Surrogate-model predictions for real and hypothetical materials (not first-principles results)

the (100) Ho₂Mg₄Se₉Ti surface (Fd-3m) was studied in ML-r2SCAN+rVV10, where its surface formation energy equals 0.6 J m-2.

amorphous Ir51B19Ta20Fe10 was studied in ML-r²SCAN (remark: a learned potential made the glass; the modulus is about 15% above a fully relaxed glass's), where its Young's modulus equals 188 GPa.